compound & method & remark & result \\
\hline
Tc3Ni on amorphous HfO2 & ML-r2SCAN meta-GGA & a learned potential made the glass; this method failed a lab check & effective work function 4.17 eV \\
Fm-3m InTe(111) on P4/nmm WO3(001) & ML-r²SCAN+rVV10 with HSE06 band edges & this method failed a lab check & electron barrier height -0.57 eV \\
a-Al2O3–TiY interface & ML-r2SCAN meta-GGA & a learned potential made the glass; this method failed a lab check & effective work function 3.38 eV \\
F-43m SiC(110) on P-43n Ag3PO4(110) & ML-r²SCAN+rVV10 & this method failed a lab check & interface separation energy 2.33 J m-2 \\